Machine-learning estimates, not calculations

{"compound": "Cu(001) on WB(112) (α-MoB structure)", "method": "surrogate r²SCAN+rVV10", "remark": "this method has passed no lab check, and failed one on pairs that react", "work of separation [J/m²]": 3.65}
{"compound": "As2S3(010) (P2_1/c)/ZnGa2O4(110) (Fd-3m) interface", "method": "surrogate r²SCAN+rVV10", "work of separation [J/m²]": 0.7}
{"compound": "HfSi2(010) (Cmcm)/Mg4Ta2O9(0001) (P-3c1) interface", "method": "surrogate r²SCAN+rVV10", "remark": "this method failed a lab check: work of separation", "work of separation [J/m²]": 1.04}
{"compound": "NiB(111) (Cmcm)/ScS(100) (Fm-3m) interface", "method": "surrogate r²SCAN+rVV10", "work of separation [J/m²]": 1.84}